La$_{2}$Pt$_{3}$AgGa$_{4}$ in P$\bar{4}$m2, No. 115 by ML-r2SCAN meta-GGA => free-carrier plasma frequency 4.33 eV
BaMg$_{2}$Co in Cmcm, No. 63 by ML-r2SCAN meta-GGA => free-carrier plasma frequency 2.45 eV
Ag$_{3}$CuRh$_{2}$O$_{6}$ in C2/m, No. 12 by ML-r2SCAN meta-GGA => free-carrier plasma frequency 1.14 eV
In$_{2}$Hg$_{6}$AuSe$_{2}$ in P4mm, No. 99 by ML-r2SCAN+rVV10 => free-carrier plasma frequency 3.69 eV
Sc4Sn3Al in Pmm2 by ML-r2SCAN meta-GGA => free-carrier plasma frequency 3.27 eV
Zr$_{5}$Ru$_{3}$ in I4/mcm, No. 140 by ML-r2SCAN meta-GGA => free-carrier plasma frequency 2.48 eV
MnFeZn$_{2}$ in Pmmn, No. 59 by ML-r2SCAN meta-GGA => free-carrier plasma frequency 5.05 eV
Mg$_{5}$Pt in Amm2, No. 38 by ML-r2SCAN meta-GGA => free-carrier plasma frequency 5.82 eV
cobalt monohydride (CoH) in P6$_{3}$/mmc, No. 194 by ML-r2SCAN meta-GGA => free-carrier plasma frequency 5.44 eV
Sr$_{2}$RhGa$_{4}$Sb$_{3}$ in P$\bar{4}$m2, No. 115 by ML-r2SCAN meta-GGA => free-carrier plasma frequency 3.85 eV
ordered HgTe$_{1.5}$Se$_{1.5}$ in Im$\bar{3}$m, No. 229 by ML-r2SCAN+rVV10, from the Fermi surface => directionally averaged Drude plasma energy 5.26 eV
Sc$_{8}$RhLi$_{2}$ in C2/m, No. 12 by ML-r2SCAN meta-GGA => free-carrier plasma frequency 1.53 eV
ZrV$_{3}$Ni$_{12}$ in P4/mmm, No. 123 by ML-r2SCAN, from the Fermi surface => directionally averaged Drude plasma energy 2.68 eV
Ce$_{3}$Ga$_{4}$ in R$\bar{3}$, No. 148 by ML-r2SCAN meta-GGA => free-carrier plasma frequency 1.59 eV
Ca$_{3}$InSc$_{3}$Zn$_{8}$ in R$\bar{3}$m, No. 166 by ML-r2SCAN meta-GGA => free-carrier plasma frequency 3.51 eV
BaAg$_{3}$Zn$_{2}$ in P6/mmm, No. 191 by ML-r2SCAN+rVV10 => free-carrier plasma frequency 5.52 eV